Properties predicted by machine learning for known or invented materials (not calculations).

* Bi<sub>2</sub>Te<sub>2</sub>S (space group #166), sulfur on the tellurium site (STe), in the growth that favours it most: ML-r2SCAN+rVV10 with HSE06 band edges (remark: further charges may be stable) formation energy with the Fermi level at midgap 0.17 eV
* SnZr<sub>20</sub>Mg<sub>3</sub>N<sub>16</sub>(0001) surface (space group #166): ML-r²SCAN surface formation energy 1.22 J/m²